Approximate values from a learned model for real and hypothetical materials:

formula	symmetry	functional	reflectance at 633 nm [%]
rhombohedral Sc2Rh6Pd3	R-3c	ML-DFT-r2SCAN	67
triclinic CaMgScZn3	P-1	ML-DFT-r2SCAN	62